Surrogate-model predictions

When the silicon–lanthanum complex (Si_O–La_Hf) in monoclinic hafnium(IV) oxide is calculated with ML-estimated HSE (remark: shallow levels aren't counted), the (−/0) level relative to the valence band maximum is 3.18 eV.